Estimates, from a fitted model

For each compound: ML-estimated E_g [eV]; ML-estimated thermal conductivity k [W/(m K)]; ML-estimated formation energy [eV/atom]; ML-estimated melting temperature T_m [kelvins]; ML-estimated modulus of compression [GPa]
Na₁.₈₅Ag₀.₁₅PtSe₂ is 1.2 0.90 -0.81 982 36.4
Bi1.88Cr0.12Se3 is 0.43 0.75 -0.32 994 39.1
NiInBrO₂ is 2.6 4.86 -1.40 1585 54
La₃Te₇CuIn is 1.0 0.70 -1.27 1384 41.0
YbHg₃F₉ is 4.3 1.05 -2.42 977 77
Li₀.₂Zn₀.₉₅In₀.₀₅P₂ is 1.8 3.75 -0.38 1198 63
Bi₃S₂NO₁₁ is 3.6 1.04 -1.33 1009 60
Br₀.₀₁Ru₀.₉₉S₁.₉₂ is 1.4 17.7 -0.70 1894 191
Sr₂Ca₃H₁₀ is 3.8 3.95 -0.62 1198 44.1
K₀.₂GaAg₀.₈Se₂ is 1.9 0.60 -0.62 1057 39.2
K₀.₄Na₁.₆Ti₂As₂O is 0.42 2.12 -1.37 1465 54
Ca₃Ti₂S₅F₄ is 1.6 1.72 -2.74 1356 64
Sm₃GeS₆F is 2.6 1.01 -2.08 1571 73
P2Se2O3 is 3.6 3.21 -1.23 518 13.2
AlTl₂InO₄ is 2.8 1.88 -1.83 1300 72
K0.1Na0.9MgBO3 is 5.8 2.96 -2.73 1458 87
P2₁ BaSrGeS₄ is 3.4 1.00 -1.69 1487 34.7
Fm-3m Mg₀.₉Cu₀.₁O is 3.3 10.6 -2.86 2344 155
Zn₀.₀₆Cu₀.₉₄O is 1.6 4.34 -0.83 1369 133
Mg₁.₇S₀.₃Ge is 1.1 4.64 -0.49 1252 56
LiGaB₆ is 2.0 15.4 -0.19 1795 140
Ir₆In₃₁.₉₆Al₀.₀₄S₂₁ is 1.5 1.76 -0.57 1180 61
Bi₂Te₀.₁₁Se₂.₈₉ is 0.41 0.93 -0.28 971 40.4
Cs₂Ca₂SnSeS₄ is 2.9 0.76 -1.61 1302 25.9
Cd₃Zn₂S₄Se is 2.6 3.58 -0.85 1562 64
Pnma AlInSe is 1.3 14.4 -0.51 907 41.5
HoTl(SbO₄)₂ is 2.9 4.63 -1.98 1591 162
InCuSe0.6S1.4 is 1.3 3.74 -0.58 1276 63
P6₃cm O₆Rb₈Si is 3.1 0.85 -1.83 1007 32.8
B₀.₁₆TePb₀.₈₄ is 0.63 0.67 -0.25 966 30.2
Y0.15Nd0.85Al3B4O12 is 7.0 6.5 -3.18 1590 183
Cs2KInCl6 is 4.8 0.73 -2.01 994 18.3